Machine-learning estimates, not calculations

With ML-predicted r2SCAN+rVV10, we obtain for Cu$_3$Ge(001) (Pmmn)/Cu$_3$Al(021) (Pmmn) a work of separation of 3.12 J/m².

With ML-predicted r2SCAN+rVV10, we obtain for Cr$_3$C$_2$(001) (Pnma)/CaGeN$_2$(001) (I$\bar{4}$2d) (remark: this method failed a lab check: work of separation) a work of separation of 3.77 J/m².

With ML-predicted r2SCAN+rVV10, we obtain for Si$_2$CN$_4$(100) (Aea2)/KBr(100) (Fm$\bar{3}$m) a work of separation of 0.44 J/m².

Calculations on Bi(0001) (R$\bar{3}$m)/NaF(100) (Fm$\bar{3}$m) with ML-predicted r2SCAN+rVV10 (remark: this method failed a lab check: work of separation) yield a work of separation of 0.21 J/m².

Calculations on K$_2$HgO$_2$(001) (I4/mmm)/TaON(111) (P2$_1$/c) with ML-predicted r2SCAN+rVV10 yield a work of separation of 0.41 J/m².

Calculations on TaAs(103) (I4$_1$md)/Zr$_2$InN(10$\bar{1}$0) (P6$_3$/mmc) with ML-predicted r2SCAN+rVV10 yield a work of separation of 1.82 J/m².

Calculations on Al(111) (Fm$\bar{3}$m)/ScNiBi(110) (F$\bar{4}$3m) with ML-predicted r2SCAN+rVV10 (remark: this method failed a lab check: work of separation) yield a work of separation of 1.83 J/m².

Calculations on MoP$_2$(010) (Cmc2$_1$)/Ti$_2$GaC(10$\bar{1}$0) (P6$_3$/mmc) with ML-predicted r2SCAN+rVV10 yield a work of separation of 1.73 J/m².